# Estimates from a network trained on simulations (not first-principles results)

Crystal	Space group	Case	Method	Surface energy per unit area [J/m^2]
Y3Tm3Re2C8	C2/m	(20-1) surface	ML-r2SCAN	1.60